Machine-learning estimates, not calculations

1. α-Th (100)/cubic YSe (100) interface: ML-predicted r2SCAN+rVV10 interfacial work of separation 1.3 J m⁻²
2. cubic GeTe (111)/hexagonal SrAgP (101̄2) interface: ML-predicted r2SCAN+rVV10 interfacial work of separation 0.9 J m⁻²
3. cubic Ir (110)/cubic Sc₃InN (110) interface: ML-predicted r2SCAN+rVV10 interfacial work of separation 4.6 J m⁻²
4. P4/mmm FePt(101) on I4/mmm K2MgH4(001): ML-predicted r2SCAN+rVV10 (remark: this method failed a lab check: work of separation) interfacial work of separation 0.4 J m⁻²